Rough figures, taken from calculations and perturbed at random.

With approximate HSE06, the Eb for EF at the CBM (positive means attraction) for a substitutional Li impurity at the Zn site neighboring a substitutional Sn impurity at the In site in indium gallium zinc oxide (InGaZnO₄) (No. 10, chemically ordered alloy) is -0.1 eV.
[approximate r²SCAN] The Eb for (As_Ge-B_Ge)[0] formed from As_Ge[+] + B_Ge[-] (positive means attraction) for an As substitutional neighboring a B substitutional in germanium (Ge) is -0.07 eV.
Note on a substitutional F impurity at the O site neighboring a substitutional Zr impurity at the Hf site in monoclinic hafnium(IV) oxide: Eb for (F_O-Zr_Hf)[+] formed from F_O[+] + Zr_Hf[0] (positive means attraction) with approximate HSE06 is about -0.34 eV.
In the case of a substitutional Nb impurity at the Hf site neighboring a Hf vacancy defect in monoclinic hafnium(IV) oxide (remark: Nb_Hf–v_Hf can rearrange into a lower defect; v_Hf(-4) may not be converged), the Eb for (Nb_Hf-Vac_Hf)[3-] formed from Nb_Hf[+] + Vac_Hf[4-] (positive means attraction) from approximate r²SCAN is 1.20 eV.
Question: For a W vacancy defect neighboring H in an interstitial position in 2H-tungsten(IV) sulfide (No. 194), what is the Eb for (Vac_W-Hᵢ)[-] formed from Vac_W[2-] + Hᵢ[+] (positive means attraction) in approximate HSE06? Answer: about 2.35 eV.
